Estimates for ideal, clean interfaces

## MgRh2O4 (100)/BaSnO3 (100) interface
estimated r2SCAN+rVV10 results
ideal work of separation: 2.2 J/m²

## Immm Ti3B4(001) on Pm-3m TiRu(111)
estimated r2SCAN+rVV10 results
ideal work of separation: 4.1 J/m²

## Al (001)/PbF2 (110) stack
estimated r2SCAN+rVV10 results
remark: this method failed a lab check: a work of adhesion's change between two substrates
ideal work of separation: 0.8 J/m²

## Ru (0001)/tetragonal YSi2 (001) interface
estimated r2SCAN+rVV10 results
ideal work of separation: 4.2 J/m²

## Pt3Ge2 (100)/ZrTe (11-20) interface
estimated r2SCAN+rVV10 results
ideal work of separation: 2.7 J/m²

## Fm-3m Cu(100) on P63/mmc Mg(0001)
estimated r2SCAN+rVV10 results
ideal work of separation: 2.3 J/m²

## F-43m SiC(110) on R-3m Sb2Te3(0001)
estimated r2SCAN+rVV10 results
ideal work of separation: 0.8 J/m²

## I4/mmm NbPd3(112) on P63/mmc Re(10-11)
estimated r2SCAN+rVV10 results
ideal work of separation: 5.1 J/m²

## K2PdCl6 (111)/SrF2 (111) interface
estimated r2SCAN+rVV10 results
ideal work of separation: 0.4 J/m²

## Cu2O (110)/AgLaOS (102) interface
estimated r2SCAN+rVV10 results
ideal work of separation: 1.6 J/m²

## Pd (100)/SmSF (001) interface
estimated r2SCAN+rVV10 results
remark: this method failed a lab check: work of separation
ideal work of separation: 2 J/m²

## KI (110)/tetragonal ZrO2 (100) interface
estimated r2SCAN+rVV10 results
ideal work of separation: 0.5 J/m²

## RbH (110)/HfSe3 (10-1) interface
estimated r2SCAN+rVV10 results
ideal work of separation: 0.7 J/m²

## I-43d Th3Sb4(110) on Pm-3m Rb3AuO(110)
estimated r2SCAN+rVV10 results
ideal work of separation: 1.1 J/m²

## Cd (0001)/CaF2 (111) stack
estimated r2SCAN+rVV10 results
remark: this method failed a lab check: a work of adhesion's change between two substrates
ideal work of separation: 0.3 J/m²

## Pnma CaZrO3(001) on F-43m BAs(110)
estimated r2SCAN+rVV10 results
ideal work of separation: 1.4 J/m²

## hexagonal CdS (10-10)/HgCdTe2 (001) [zincblende (100)] interface
estimated r2SCAN+rVV10 results
ideal work of separation: 0.3 J/m²

## Sr3As4 (010)/Cu2MgSiS4 (010) interface
estimated r2SCAN+rVV10 results
ideal work of separation: 0.6 J/m²

## GaF3 (01-12)/BeSiN2 (010) interface
estimated r2SCAN+rVV10 results
ideal work of separation: 1.6 J/m²

## hexagonal ZnS (0001)B/Cu2HgSiS4 (010) interface
estimated r2SCAN+rVV10 results
ideal work of separation: 0.4 J/m²

## I41md TaAs(001) on F-43m NiMnSb(111)
estimated r2SCAN+rVV10 results
ideal work of separation: 3.1 J/m²

## Ag (110)/BiOBr (001) interface
estimated r2SCAN+rVV10 results
remark: this method failed a lab check: work of separation
ideal work of separation: 0.5 J/m²

## Pm-3m LaMg(110) on I-42d CuInSe2(110)
estimated r2SCAN+rVV10 results
remark: this method failed a lab check: work of separation
ideal work of separation: 2 J/m²

## Hf2Si (001)/YNiSb (100) interface
estimated r2SCAN+rVV10 results
remark: this method failed a lab check: work of separation
ideal work of separation: 2.9 J/m²